Output of a DFT surrogate (not simulated directly).

When Pb(111) on Li2O(110) (antifluorite structure) is calculated with ML-r2SCAN+rVV10 with HSE06 band edges, the barrier height ΦBn is 3.7 eV.
We ran ML-r2SCAN+rVV10 with HSE06 band edges on P4/nmm PrOBr(001) on Ia-3 Gd2O3(110) (remark: 4f levels left out) and found that its VBO (PrOBr relative to Gd2O3) is -1.9 eV.